Nb3Mo on top of HfO2, with 2 interfacial O atoms per nm²; ML-r2SCAN meta-GGA (remark: a learned potential made the glass; this method failed a lab check); EWF 3.9 eV
Ba11SnO12 (Cm); ML-r2SCAN meta-GGA; ion-clamped dielectric constant 4.3
As8Ge (I4/mmm), (411) surface; ML-r2SCAN meta-GGA; work function φ 4.7 eV
Sc4Ti12SnSbTe17 (P2/m); ML-r2SCAN meta-GGA; shear modulus of elasticity 39 GPa
YMg7ScBi7 (C2); ML-r2SCAN meta-GGA; estimated band gap 0.0 eV
Be0.6Zr0.4O1.4/ML MoTe2; ML-r2SCAN with hybrid band edges (remark: a learned potential made the glass; this method failed a lab check); conduction-band offset ΔE_c (Be0.6Zr0.4O1.4 minus MoTe2) 2.1 eV
CdMg2S3 (Fdd2); ML-r2SCAN+rVV10; average electron effective mass 0.26 m_e
TiAl(101) on BaWO4(001) (scheelite structure); ML-r2SCAN+rVV10 (remark: this method failed a lab check); interface separation energy 1.1 J/m^2
Sc3Se3S (C2/m); ML-r2SCAN meta-GGA; room-temperature resistivity 48 μΩ-cm
S2PoTeSe (R-3m); ML-r2SCAN+rVV10; enthalpy of formation 0.0 eV atom⁻¹
NiSb2 in contact with β-Ga2O3(-201); ML-r2SCAN with HSE06 band edges (remark: this method failed a lab check); n-SBH 0.8 eV
DyIr2Si2 (I4/mmm); ML-DFT (PBEsol); shear modulus of elasticity 116 GPa